Estimated by a model fitted to DFT

Crystal & Method & Remark & Work of separation [J/m²] \\
\hline
cubic Al(110) with a tetragonal Sn(110) overlayer & ML-predicted r²SCAN+rVV10 & - & 1.5 \\
Cu$_{3}$Au(111) on top of Sr-terminated SrSnO$_{3}$(010) (orthorhombic perovskite type) & ML-predicted r²SCAN+rVV10 & this method failed a lab check: a work of adhesion's change between two substrates & 0.9 \\
Pnma CoB(001) on Pmc21 AlInN2(100) [wurtzite (11-20)] & ML-predicted r²SCAN+rVV10 & this method failed a lab check: work of separation & 2.7 \\
cubic CoAl(100) with a tetragonal V$_{3}$B$_{2}$(100) overlayer & ML-predicted r²SCAN+rVV10 & - & 6.4 \\
Fm-3m Ir(111) on Pbcn V2C(110) & ML-predicted r²SCAN+rVV10 & - & 6 \\
monoclinic AlNbO$_{4}$(20$\bar{1}$) with a cubic Rh(111) overlayer & ML-predicted r²SCAN+rVV10 & this method failed a lab check: work of separation & 0.8 \\
Re(0001) on top of Mg-terminated KMgF$_{3}$(001) (cubic perovskite type) & ML-predicted r²SCAN+rVV10 & this method failed a lab check: a work of adhesion's change between two substrates & 0.5 \\
orthorhombic SrSnO$_{3}$(001) with a cubic TaC(100) overlayer & ML-predicted r²SCAN+rVV10 & this method failed a lab check: work of separation & 2.2 \\
monoclinic Ga$_{2}$S$_{3}$(010) with a monoclinic V$_{2}$O$_{5}$(001) overlayer & ML-predicted r²SCAN+rVV10 & - & 0.4 \\
rhombohedral RbPrSe$_{2}$(0001) with a tetragonal MgF$_{2}$(100) overlayer & ML-predicted r²SCAN+rVV10 & - & 0.2 \\
orthorhombic KNbO$_{3}$(100) with a tetragonal Ba$_{2}$CaWO$_{6}$(110) overlayer & ML-predicted r²SCAN+rVV10 & - & 0.9 \\
R-3m Sb(0001) on Pnma Ni2Ge(001) & ML-predicted r²SCAN+rVV10 & - & 1.7 \\